ML estimates for real and hypothetical materials (not calculations)

ML-r²SCAN gives Ni<sub>7</sub>B<sub>3</sub> [C2/m] an intraband plasma frequency of 3.43 eV.